{"compound": "HfPdIn₂", "space_group": "F-43m", "method": "ML-r²SCAN", "unscreened plasma energy of free electrons [eV]": 3.67}
{"compound": "YMg5Ag6", "space_group": "Immm", "method": "ML-r²SCAN", "unscreened plasma energy of free electrons [eV]": 5.21}
{"compound": "Sc₃Pt₂CuCo₃", "space_group": "P-62m", "method": "ML-r²SCAN", "unscreened plasma energy of free electrons [eV]": 3.18}
{"compound": "MgCoIrGa", "space_group": "F-43m", "method": "ML-r²SCAN", "unscreened plasma energy of free electrons [eV]": 4.97}
{"compound": "Ba₂AuPt₄Ga₃", "space_group": "P-4m2", "method": "ML-r²SCAN", "unscreened plasma energy of free electrons [eV]": 4.24}
{"compound": "Zr5LaBi2", "space_group": "I4/mcm", "method": "ML-r²SCAN", "unscreened plasma energy of free electrons [eV]": 2.63}
{"compound": "Nb₅VSb₂", "space_group": "P-4m2", "method": "ML-r²SCAN", "unscreened plasma energy of free electrons [eV]": 2.10}
{"compound": "NaSr9Ag8Ge12", "space_group": "C2/m", "method": "ML-r²SCAN", "unscreened plasma energy of free electrons [eV]": 2.65}
{"compound": "Sr₂Pr₄HgAs₃Pd₂", "space_group": "P3m1", "method": "ML-r²SCAN", "unscreened plasma energy of free electrons [eV]": 2.17}
{"compound": "Y3ZrTe2", "space_group": "C2/c", "method": "ML-r²SCAN+rVV10", "unscreened plasma energy of free electrons [eV]": 2.05}
{"compound": "Cu₈Au₂In", "space_group": "C2/m", "method": "ML-r²SCAN", "unscreened plasma energy of free electrons [eV]": 7.70}
{"compound": "Hf₂Pt₂Sn", "space_group": "Cmmm", "method": "ML-r²SCAN", "unscreened plasma energy of free electrons [eV]": 4.69}
{"compound": "HfNbCAs", "space_group": "P6₃mc", "method": "ML-r²SCAN", "unscreened plasma energy of free electrons [eV]": 2.75}
{"compound": "Sr₂Ir₁₂Ge₇", "space_group": "P-3", "method": "ML-r²SCAN", "unscreened plasma energy of free electrons [eV]": 1.92}
{"compound": "Si₂Zn", "space_group": "Cmcm", "method": "ML-r²SCAN", "unscreened plasma energy of free electrons [eV]": 2.58}
{"compound": "Y₄Ga₄Ag₂PdPt", "space_group": "Cm", "method": "ML-r²SCAN", "unscreened plasma energy of free electrons [eV]": 3.47}
{"compound": "CrPd₃", "space_group": "Pm-3m", "method": "ML-r²SCAN", "unscreened plasma energy of free electrons [eV]": 4.90}
{"compound": "Mg₃Rh₅La₂", "space_group": "P4/mbm", "method": "ML-r²SCAN", "unscreened plasma energy of free electrons [eV]": 3.72}
{"compound": "Sc₁₅Zn₈Cr₃Pd₂₀", "space_group": "Cmmm", "method": "ML-r²SCAN", "unscreened plasma energy of free electrons [eV]": 3.11}
{"compound": "Sn₂AgO₂F₂", "space_group": "I4/mmm", "method": "ML-r²SCAN", "unscreened plasma energy of free electrons [eV]": 3.57}
{"compound": "Mg₃Ru₄Ga", "space_group": "R-3m", "method": "ML-r²SCAN", "unscreened plasma energy of free electrons [eV]": 5.08}
{"compound": "Dy₂Mn₃Co₇", "space_group": "P-1", "method": "ML-r²SCAN", "unscreened plasma energy of free electrons [eV]": 2.87}
{"compound": "Sc₃InO", "space_group": "Imma", "method": "ML-r²SCAN", "unscreened plasma energy of free electrons [eV]": 2.18}
{"compound": "Sr₂ZrAs₂", "space_group": "P4/mbm", "method": "ML-r²SCAN+rVV10", "unscreened plasma energy of free electrons [eV]": 1.75}